crystal & space group & system & functional & remark & result \\
\hline
crystalline Mo3Mg on amorphous HfO2 with 7 O/nm² between them & - & - & ML-DFT-r2SCAN & a learned potential made the glass & work per unit area to separate the interface without relaxation 3.19 J/m² \\
Ir$_{3}$La gate electrode on amorphous SiO$_{2}$ & - & - & ML-DFT-r2SCAN & a learned potential made the glass; this method failed a lab check & effective gate work function φ$_{m}$,eff 3.45 eV \\
single-layer SnS on an In (101) electrode & - & - & ML-r²SCAN+rVV10 & - & energy per unit area to separate the interface into unrelaxed slabs 0.50 J/m² \\
trigonal HgCaSe$_{2}$ & No. 156 & substitutional N impurity at the Se site & ML-r²SCAN+rVV10 with HSE06 band edges & further charges may be stable & transition level ε(0/−1) measured from the VBM 0.22 eV \\
Tl2CdSnSe4 & I-42m & - & ML-DFT-r2SCAN & - & electronic part of the relative permittivity (ε$_{el}$) 8.6 \\
Nb-Si-Ta-O glass (cation ratio Nb:Si:Ta = 73:17:10) & - & - & ML-r²SCAN+rVV10 & a learned potential made the glass & elastic modulus (E) 65 GPa \\
monoclinic Ba$_{4}$Rh$_{6}$O$_{13}$ & No. 4 & at 300 K & ML-DFT-r2SCAN & - & isotope-pure lattice thermal conductivity (LTC) 2.02 W/(m·K) \\
CoPN2 & Pna21 & P vacancy & ML-DFT-HSE06 & further charges may be stable & transition level ε(0/−1) measured from the VBM 1.17 eV \\
monoclinic Y$_{3}$Si$_{2}$S$_{8}$I (110) & No. 15 & from the bulk band edges & ML-DFT-r2SCAN & - & VBM depth below vacuum 6.83 eV \\
In0.1875Ga0.8125P/In0.5Al0.25Ga0.25P on GaAs0.5P0.5(110) & - & - & ML-HSE06 with spin–orbit coupling & this method failed a lab check & CBO (In$_{0.5}$Al$_{0.25}$Ga$_{0.25}$P − In$_{0.1875}$Ga$_{0.8125}$P) -0.24 eV \\
monoclinic BaGe(ScO$_{3}$)$_{2}$ & No. 5 & at 300 K & ML-DFT-r2SCAN & - & isotope-pure lattice thermal conductivity (LTC) 3.4 W/(m·K) \\
film of Cu$_{2}$SnTe$_{3}$ (010) on Pr$_{2}$O$_{2}$S (01$\bar{1}$1) & - & - & ML-r²SCAN+rVV10 & this method failed a lab check & separation work 0.39 J/m² \\
rhombohedral AgAlO$_{2}$ & No. 166 & substitutional Pd impurity at the Al site & ML-DFT-HSE06 & further charges may be stable & transition level ε(+1/0) measured from the VBM 1.11 eV \\
germanium-silicon-tellurium-selenium glass (33 at.% Ge, 8 at.% Si, 13 at.% Te and 46 at.% Se) & - & - & ML-r²SCAN+rVV10 & a learned potential made the glass & formation energy per atom (E$_{form}$) -0.16 eV atom⁻¹ \\
monoclinic Ca$_{3}$MgAg & No. 11 & - & ML-DFT-r2SCAN & - & bulk elastic modulus 25.9 GPa \\
tetragonal SrZr$_{3}$CN$_{3}$ (001) & No. 139 & - & ML-RPBE & - & DFT-RPBE adsorption energy E$_{ads}$ of H -0.22 eV \\
TlPO4·H2O & P-1 & - & ML-DFT-HSE06 & - & predicted bandgap 3.47 eV \\
TaTe$_{2}$ (2L) & - & - & ML-r²SCAN+rVV10 & this method failed a lab check & interfacial work of separation 0.413 J/m² \\
rhombohedral MnPaF$_{6}$ & No. 148 & - & ML-DFT-HSE06 & - & predicted bandgap 3.13 eV \\
single-layer BiOI on a CoSi$_{2}$ (110) electrode & - & - & ML-r²SCAN+rVV10 & - & energy per unit area to separate the interface into unrelaxed slabs 0.32 J/m² \\
rhombohedral FrCsBaSb$_{2}$ & No. 166 & - & ML-r²SCAN+rVV10 & - & average electron effective mass 0.52 m0 \\
film of CrN (100) on CdF$_{2}$ (110), coincidence cell 2 & - & - & ML-r²SCAN+rVV10 & this method failed a lab check & separation work 1.36 J/m² \\
triclinic Ni$_{2}$AuSe$_{4}$ & No. 2 & - & ML-r²SCAN+rVV10 & - & free-carrier plasma frequency 2.70 eV \\
cubic MgIr$_{2}$O$_{4}$ & No. 227 & - & ML-r²SCAN+U & - & average electron effective mass 0.54 m0 \\
orthorhombic Ca$_{3}$RuInP$_{4}$ & No. 36 & - & ML-DFT-r2SCAN & - & predicted bandgap 0.00 eV \\
tetragonal InAsO$_{4}$ (112) & No. 82 & - & ML-r²SCAN+rVV10 & - & VBM depth below vacuum 8.34 eV \\
single-layer arsenene on an Ir (111) electrode & - & - & ML-r²SCAN+rVV10 & - & energy per unit area to separate the interface into unrelaxed slabs 1.99 J/m² \\
Fm-3m InTe(100) on C2/c LiTa3O8(010) & - & - & ML-r²SCAN+rVV10 with HSE06 band edges & this method failed a lab check & Schottky barrier height for electrons 0.84 eV \\
Cs3SbO4 & Pnma & - & ML-r²SCAN+rVV10 & without LO-TO splitting & highest Γ-point phonon frequency 729 cm⁻¹ \\
hydrogen in molybdenum at 900 K & - & - & ML-DFT-r2SCAN & - & segregation free energy at grain boundaries (ΔF$_{seg}$) -0.79 eV \\
single-layer HfSe$_{2}$ on a TiN (100) electrode & - & - & ML-r²SCAN+rVV10 & - & energy per unit area to separate the interface into unrelaxed slabs 0.90 J/m² \\
orthorhombic DyNiSi$_{2}$ & No. 63 & - & ML-DFT-r2SCAN & - & modulus of rigidity (G) 73 GPa \\